Approximate values from a learned model:

We ran ML-DFT (r2SCAN) on the (Rh_Al + Al_Rh) defect complex in Nb2AlMo6Rh3 [P2/m] (charge: 0) and found that its formation energy of a close antisite pair is 0.4 eV.